film of YC2 on InP(001)
functional: ML-r²SCAN with HSE06 band edges
remark: this method failed a lab check
electron barrier: 0.11 eV

Pb(001)/rock salt-type VN(110) stack
functional: ML-r²SCAN+rVV10
remark: this method failed a lab check
work of separation: 1.42 J/m²

GeTlS3 (P21/c, no. 14), (10-2) facet
functional: ML-r²SCAN+rVV10
ionization potential: 5.67 eV

Pd4SbSn (Cmc21, no. 36)
functional: ML-r2SCAN
formation energy: -0.46 eV per atom